Machine-learning estimates for real and hypothetical materials (not first-principles results)

Calculations on a fluorine-on-oxygen substitution (FO) in monoclinic HfO₂ (space group No. 14) with ML-PBE0 (remark: further charges may be stable) yield an acceptor level (0/1−) above E_v of 6.1 eV. With ML-HSE06, we obtain for the (11-26) rhombohedral AcScO₃ surface (space group No. 167) (from the bulk band edges) a VBM depth below vacuum of 6.3 eV. With ML-r²SCAN, we obtain for tetragonal BaAl₄As₂O₁₂ (space group No. 87) a static dielectric constant ε_0 of 11. Calculations on hexagonal TbAgIn (space group No. 189) with ML-r²SCAN yield a modulus of rigidity of 36 GPa. Calculations on monolayer WSSe (S side down) contacted by Cu(110) with ML-r²SCAN+rVV10 yield an unrelaxed work of separation W_sep of 1.0 J/m2. With ML-HSE06 with spin–orbit coupling, we obtain for the Al₀.₁₂₅Ga₀.₈₇₅As₀.₈₇₅Sb₀.₁₂₅/AlₓGa₁₋ₓAs (x = 0.875) heterojunction (substrate: GaSb(110)) (remark: this method failed a lab check) a conduction band offset ΔE_c (positive if lower in Al₀.₁₂₅Ga₀.₈₇₅As₀.₈₇₅Sb₀.₁₂₅) of 0.6 eV. With ML-r²SCAN with HSE06 band edges, we obtain for AuAl2 on Ge(001) (remark: this method failed a lab check) an n-type Schottky barrier of 0.7 eV. Calculations on ErAs on In2AsP(110) with ML-r²SCAN yield a γ_int of 0.6 J/m2. Calculations on the (10-10) hexagonal BaIn₂As₂ surface (space group No. 194) with ML-r²SCAN+rVV10 yield a surface energy per unit area of 0.7 J/m2. Calculations on the (11-1) surface of LaBiSbO6 (space group C2/c) with ML-r²SCAN yield a VBM depth below vacuum of 6.0 eV. With ML-r²SCAN+rVV10, we obtain for Pb(111) on BaO-ended BaZrO3(001) (cubic perovskite structure) (remark: this method failed a lab check) a work of interfacial separation per unit area of 0.5 J/m2. With ML-r²SCAN+U, we obtain for monoclinic CrSeO₄·H₂O (space group No. 15) (remark: without LO-TO splitting) a top zone-centre optical mode of 3476 1/cm. Calculations on V18Ir4O39F5 (space group R-3m) with ML-r²SCAN yield a predicted energy gap of 0.0 eV. Calculations on Hf4AlGe (space group P4/mcc) with ML-GGA-PBEsol yield a resistivity ρ at 300 K of 38 micro-ohm cm. Calculations on the (01-1) triclinic TaMn₂NbCu₂O₁₂ surface (space group No. 1) with ML-r²SCAN yield a surface energy per unit area of 0.8 J/m2. With ML-r²SCAN+rVV10, we obtain for cubic Cu(111) on a rhombohedral KNdS₂(10-14) substrate (remark: this method failed a lab check) an interface separation energy of 1.0 J/m2. With an ML model of the study of a defect (r²SCAN, against HSE06's band edges), we obtain for a bismuth-on-selenium substitution (BiSe) in monoclinic Ag₂Y₂Se₃O (space group No. 5) (remark: further charges may be stable) a formation energy of the defect with the Fermi level at mid-gap, under growth conditions that favour it of 3.0 eV. Calculations on the (010) surface of ScTi2Mn6 (space group Cmcm) with ML-r²SCAN yield a chlorine adsorption energy calculated with the r²SCAN functional of -2.7 eV. Calculations on Nb on Zr's site in Ba2Zr7O16 (space group R-3) with ML-HSE06 (remark: further charges may be stable) yield a donor level (1+/0) above E_v of 4.3 eV. With ML-r²SCAN, we obtain for non-crystalline (Ta₂O₅)₀.₂₇₄(ZrO₂)₀.₃₉₅(SiO₂)₀.₃₃₁ (remark: a learned potential made the glass) a low-frequency dielectric constant of 14. With an ML model of a dielectric-dependent hybrid with spin–orbit coupling, we obtain for the BaₓPb₁₋ₓSnO₃ (x = 0.5)/BaₓSr₁₋ₓZrO₃ (x = 0.5) heterojunction (substrate: BaHf₀.₇₅Ge₀.₂₅O₃(001)) (remark: this method failed a lab check) a valence band offset ΔE_v (positive if lower in Ba₀.₅Sr₀.₅ZrO₃) of 0.3 eV. Calculations on non-crystalline As₅₀S₄₀Ge₁₀ with ML-r²SCAN+D3 (remark: a learned potential made the glass) yield a form. energy of 0.0 eV/atom. Calculations on the (011) orthorhombic WPd₃ surface (space group No. 59) with ML-r²SCAN+rVV10 yield an E_vac − E_F of 5.0 eV. With ML-r²SCAN+rVV10, we obtain for the (110) tetragonal PdGeO₄ surface (space group No. 113) a VBM depth below vacuum of 7.6 eV. Calculations on a-ZrO₂ covered by NbTa, interfacial oxygen 2 nm⁻² with ML-r²SCAN (remark: a learned potential made the glass) yield an unrelaxed work of separation of 3.6 J/m2. Calculations on Ta5B6 on H-terminated diamond(111) with ML-r²SCAN with HSE06 band edges (remark: this method failed a lab check) yield an n-type Schottky barrier of 4.8 eV. With ML-r²SCAN+rVV10, we obtain for tetragonal Ta₃B₂(110) on a cubic SrF₂(110) substrate (remark: this method failed a lab check) an interface separation energy of 1.0 J/m2. Calculations on rhombohedral Pu₃Si₂ (space group No. 167) with ML-HSE06 yield a predicted energy gap of 0.0 eV. With ML-r²SCAN, we obtain for MgSc4Al3Ag7 (space group P4/mmm) a resistivity ρ at 300 K of 24 micro-ohm cm. With ML-r²SCAN+rVV10, we obtain for monoclinic K₄Ag₂SbCl₉ (space group No. 15) a m_e* of 1.6 m₀. With ML-r²SCAN with HSE06 band edges, we obtain for InAlAs₂(110) covered by Pt₂Sn₃ (remark: this method failed a lab check) an n-type Schottky barrier of 0.7 eV. With ML-r²SCAN, we obtain for a-Al₂O₃ covered by crystalline Si₃ZrN₄ (remark: a learned potential made the glass) an unrelaxed work of separation of 2.0 J/m2.